Crystal; Theory; Result
cubic C(110)/MgS(100) interface; ML-r2SCAN+rVV10 with HSE06 band edges; valence band discontinuity ΔEv (positive if higher in C) 0.5 eV
BaS(100)/YScO3(100) interface; ML-r2SCAN+rVV10 with HSE06 band edges; valence band discontinuity ΔEv (positive if higher in BaS) 1.3 eV